- Ga₄La₃(112̄0) surface (No. 148): ML-DFT-r2SCAN work function 3.11 eV
- Ga2SSe2 (I41md), (110) surface: ML-DFT-r2SCAN ionization potential 6.01 eV
- Al₂Co₆Cu₃Zn(111̄) surface (No. 1): ML-BEEF-vdW, on RPBE's structures adsorption energy of O by BEEF-vdW -0.57 eV
- MgNb₄Pt₃(112̄0) surface (No. 146): ML-DFT-r2SCAN adsorption energy of NO by r2SCAN -2.69 eV
- Fe₂InMg₂MnO₈ (No. 91): ML-r2SCAN+U bulk modulus 170 GPa
- tin in aluminum at 700 K: ML-DFT-r2SCAN free energy of segregation to grain boundaries -0.66 eV
- melt-quenched amorphous Al₀.₇₃La₀.₂₇O₁.₃₀₆N₀.₁₂₉: ML-r2SCAN+rVV10 (remark: a learned potential made the glass) formation energy -3.19 eV/atom
- Ag₂Cd₇Na₁₄O₃₂Pb₈Zn (No. 7): ML-DFT-r2SCAN estimated band gap 0.22 eV
- TiAl10Fe2C (Immm): ML-DFT-r2SCAN shear modulus 89 GPa
- Co₂FeO₂₄P₆V₃ (No. 1): ML-r2SCAN+U and HSE06 electronic permittivity 3.58
- TiNb14Ir (Cmmm): ML-DFT-r2SCAN estimated band gap 0.00 eV
- a-SiO₂/(Nd,Sc)O_x/a-HfO₂ (Nd:Sc = 75:25 in the interlayer): ML-DFT-r2SCAN (remark: a learned potential made the glass; this method failed a lab check; the HfO2 is largely crystalline) threshold shift -0.492 V
- amorphous Zr0.8Ga0.2O1.9 on monolayer MoTe2: ML-r2SCAN with hybrid band edges (remark: a learned potential made the glass; this method failed a lab check) electron barrier 1.28 eV
- AlAu₆Ca₁₂Cs (No. 160): ML-DFT-r2SCAN energy of formation -0.51 eV per atom
- CuAu(101)/C40-structured TaSi₂(101̄1): ML-r2SCAN+rVV10 (remark: this method failed a lab check) work of separation 2.79 J/m²
- 1L PtSe₂ in contact with Ag(110): ML-r2SCAN+rVV10 with HSE06 band edges (remark: this method failed a lab check) electron barrier 0.70 eV
- GaPSb (Sb fraction 0.1875)–InAlAs (In fraction 0.5625) heterointerface, coherently strained to (001)-oriented In₀.₇₅Al₀.₂₅P: ML-HSE06+SOC (remark: this method failed a lab check) electron barrier from the first layer into the second -0.08 eV
- MgZrO₃ (magnesium zirconium trioxide) (No. 148), temperature: 300: ML-DFT-r2SCAN mean lattice thermal conductivity with one isotope of each element at 300 K by the Boltzmann equation in r2SCAN 8.6 W/(m K)
- F in Co at 450 K: ML-DFT-r2SCAN free energy of segregation to grain boundaries -1.32 eV
- K3SrMg3AlF14 (P1): ML-DFT-r2SCAN mean electron mass 0.56 electron masses
- VO(AsO₄) (vanadyl arsenate) (No. 33): ML-DFT-r2SCAN electronic permittivity by r2SCAN 4.12
- Ag2PSe3 (C2/m): ML-DFT-r2SCAN estimated band gap 0.91 eV
- fcc copper, dilute-limit Fe incorporation: ML-DFT-r2SCAN heat of solution from its element 0.73 eV
- AlSc on amorphous SiO2: ML-DFT-r2SCAN (remark: a learned potential made the glass) unrelaxed work of separation 2.51 J/m²